Pb2EuAl3O8 [Pn-3m, No. 224] | ML-DFT (r2SCAN) | estimated electronic band gap: 0.5 eV
Ag2Br13 [P-1], (010) surface | ML-r2SCAN+rVV10 | E_vac − E_F: 6.1 eV
amorphous Ti69W21Si10 oxide | ML-r2SCAN with HSE06's shift (remark: a learned potential made the glass; this method failed a lab check) | estimated optical band gap (Tauc): 4.0 eV
β-Ga1.75Al0.25O3–β-In0.5Al0.5GaO3 heterointerface, (−201) orientation, at the in-plane lattice constant of β-Al1.5Ga0.5O3 | an ML model of a dielectric-dependent hybrid with spin–orbit coupling (remark: this method failed a lab check) | ΔE_c (β-Al0.5In0.5GaO3 relative to β-Al0.25Ga1.75O3): -0.2 eV
GdPS4 [I41/acd, No. 142] | ML-DFT (r2SCAN) | m_h: 2.0 m0
tetragonal YPO4(100) covered by α-W(110) | ML-r2SCAN+rVV10 with HSE06 band edges (remark: this method failed a lab check) | barrier height Φ_Bn: 3.1 eV
Co3Ga in contact with a-HfO2 | ML-DFT (r2SCAN) (remark: a learned potential made the glass) | work per unit area to separate the interface without relaxation: 1.3 J m-2
LiIn2PSe2 [I-4m2], P vacancy, in the growth that favours it most | ML-r2SCAN+rVV10 with HSE06 band edges (remark: further charges may be stable) | defect formation energy at mid-gap: 1.9 eV
W4Zn3 [I-43d, No. 220], (100)-oriented surface | ML-DFT (r2SCAN) | E_vac − E_F: 4.3 eV
V3Al3C [R-3m, No. 166] | ML-DFT (r2SCAN) | electron-phonon resistivity at 300 K: 46 μΩ-cm
film of a-Dy0.8Ge0.2O1.6 on 4H-SiC | ML-r2SCAN with hybrid band edges (remark: a learned potential made the glass; this method failed a lab check; 4f levels left out) | conduction-edge offset (Dy0.8Ge0.2O1.6 relative to 4H-SiC): 0.1 eV
W2AlSi3 [P4mm, No. 99], (102)-oriented surface | ML-DFT (r2SCAN) | γ_surf: 2.4 J m-2